Estimated by a model fitted to DFT

compound & theory & remark & ideal work of separation (W_sep) [J/m2] \\
\hline
CoSi2 (110) with a MnGa (001) overlayer & ML-estimated r2SCAN+rVV10 & - & 3.76 \\
P-3m1 Ba3MgNb2O9(0001) on Fd-3m CoAl2O4(111) & ML-estimated r2SCAN+rVV10 & - & 1.09 \\
NaI (100) with a GaS (0001) overlayer & ML-estimated r2SCAN+rVV10 & - & 0.19 \\
MoSi2 (001) with a Tm (10-11) overlayer & ML-estimated r2SCAN+rVV10 & - & 3.81 \\
Pm-3m LaZn(110) on P63/mmc Tb(0001) & ML-estimated r2SCAN+rVV10 & - & 2.03 \\
KPrO2 (10-14) with a Ru2Si (001) overlayer & ML-estimated r2SCAN+rVV10 & this method failed a lab check: work of separation & 1 \\
Ti (10-10) with a Gd2BiO2 (101) overlayer & ML-estimated r2SCAN+rVV10 & - & 2.78 \\
AlInP2 (100) [zincblende (110)] with a ScAl3 (111) overlayer & ML-estimated r2SCAN+rVV10 & this method failed a lab check: work of separation & 1.49 \\
NbRuSb (100) with a MgO (100) overlayer & ML-estimated r2SCAN+rVV10 & - & 0.95 \\
Fm-3m Al(110) on Pnma TiB(101) & ML-estimated r2SCAN+rVV10 & - & 3.42 \\
SnF4 (001) with a Cu3VSe4 (100) overlayer & ML-estimated r2SCAN+rVV10 & - & 0.43 \\
TaN (10-10) [P-62m] with a TiN (100) overlayer & ML-estimated r2SCAN+rVV10 & - & 3.44 \\
Er (10-10) with a ZrB2 (10-11) overlayer & ML-estimated r2SCAN+rVV10 & - & 3.13 \\
Ag2SeO4 (001) with a Cd (0001) overlayer & ML-estimated r2SCAN+rVV10 & this method failed a lab check: work of separation & 0.86 \\
RbLaSe2 (10-14) with a LaRh2 (110) overlayer & ML-estimated r2SCAN+rVV10 & this method failed a lab check: work of separation & 1.24 \\
tetragonal GeO2 (100) with an AgAlS2 (101) overlayer & ML-estimated r2SCAN+rVV10 & - & 0.47 \\
Ba2PCl (0001) with a ZrGe (001) overlayer & ML-estimated r2SCAN+rVV10 & this method failed a lab check: work of separation & 0.65 \\
Ba3Nb2O8 (0001) with a GdNbO4 (110) overlayer & ML-estimated r2SCAN+rVV10 & - & 1 \\
ZnSe2 (100) with a NdTe (100) overlayer & ML-estimated r2SCAN+rVV10 & this method failed a lab check: work of separation & 1.44 \\
PbSe (100) with a Ta (110) overlayer & ML-estimated r2SCAN+rVV10 & this method failed a lab check: work of separation & 2.6 \\
I4/mcm Zr2Si(101) on I-42d CdSiAs2(110) & ML-estimated r2SCAN+rVV10 & this method failed a lab check: work of separation & 2.39 \\
SrTl (111) with a Mo3Ge (110) overlayer & ML-estimated r2SCAN+rVV10 & - & 2.49 \\
RbErO2 (10-14) with a hexagonal CdSe (11-20) overlayer & ML-estimated r2SCAN+rVV10 & - & 0.62 \\
FeCo (110) with a LiPd (10-11) overlayer & ML-estimated r2SCAN+rVV10 & - & 2.79 \\